Estimated by a model fitted to DFT

- P6322 Ni3N(0001) on Fm-3m Ag(111): ML-estimated r2SCAN+rVV10 interface separation energy 3 J m⁻²
- C15 HfMo₂(110) grown on hexagonal Mg(0001): ML-estimated r2SCAN+rVV10 interface separation energy 2.76 J m⁻²